Learned estimates of DFT results for possibly hypothetical materials (not first-principles results).

Formula, Space group, System, Functional, Remark, Result
Au, Fm-3m, dilute Ni solute, ML-r2SCAN, -, heat of solution from its element 0.54 eV
monolayer SnS2 on Os(0001), -, -, ML-r2SCAN+rVV10 with HSE06 band edges, this method failed a lab check, electron barrier 0.76 eV
Mo11W2, R-3m, -, ML-r2SCAN, -, bulk modulus 280 GPa
La8PaP4, I4/m, -, ML-r2SCAN, -, bulk modulus 46.7 GPa
monoclinic Al2Si2O7, "C2/c, #15", "F incorporated on the O sublattice, in the growth limit that most favours this defect", ML-r2SCAN with HSE06 band edges, further charges may be stable, formation energy with Fermi level in mid gap 0.61 eV
orthorhombic ordered MgTe0.5Se0.5(210), "Pna2_1, #33", -, ML-r2SCAN+rVV10, -, ionization potential 6.22 eV
Zn5In5Sb5Te2Se3, Cc, at 300 K, ML-r2SCAN+rVV10, -, isotopically pure lattice thermal conductivity 4.8 W/(m K)
ScAl3 on top of BeTe(001), -, -, ML-r2SCAN, -, interface energy 0.47 J/m²
NiSb on AlGaAs2(110), -, -, ML-r2SCAN, -, interface energy 0.93 J/m²
MgBeTe2, I-42d, -, ML-HSE06, -, electronic permittivity 5.94
orthorhombic Si3Se2S4, "Ibam, #72", -, ML-r2SCAN+rVV10, -, shear modulus 9.7 GPa
KTaO3/Ba0.5Sr0.5Sn0.25Ti0.75O3 heterojunction on a (001) SrHfO3 substrate, -, -, an ML model of a dielectric-dependent hybrid + spin-orbit coupling, this method failed a lab check, electron barrier from the first layer into the second -0.06 eV